{"formula": "CdTe/Ga0.1875In0.8125Sb heterojunction, (001) orientation, at the in-plane lattice constant of CdTe", "xc": "ML-HSE06 + SOC", "remark": "this method failed a lab check", "hole barrier from the first layer into the second [eV]": -0.7}
{"formula": "Mg0.625Cd0.375Te/CdTe heterojunction, (001) orientation, at the in-plane lattice constant of CdTe", "xc": "ML-HSE06 + SOC", "remark": "this method failed a lab check", "hole barrier from the first layer into the second [eV]": -0.4}
{"formula": "Yb4Al3V24Sn2Ge10", "sg": "Fddd", "xc": "ML-r2SCAN", "bulk modulus [GPa]": 117}
{"formula": "largely disordered Zr3Cr in contact with a-HfO2, with 7 interfacial O atoms per nm²", "xc": "ML-r2SCAN", "remark": "a learned potential made the glass; this method failed a lab check", "effective work function [eV]": 3.5}